Task: estimate the ML-DFT (r2SCAN) result for CdCuRb₂Cl₆ (space group Fm3̄m).
Answer: clamped-ion permittivity ε_∞ computed with the r2SCAN functional 3.99

Task: estimate the ML-hybrid DFT (HSE06) result for Pd₅Tl₁₆Rb₂₄I₃₀ (space group Pm3̄m).
Answer: ε_∞ 4.40

Task: estimate the ML-r2SCAN+rVV10 result for HfRu(110) on a BaMg₂As₂(0001) substrate (remark: this method failed a lab check).
Answer: W_sep 1.88 J m⁻²

Q: What does ML-DFT (r2SCAN) give for the (1-11) surface of Ba2CrN3 (space group P-1)?
A: The E_surf is 0.69 J m⁻².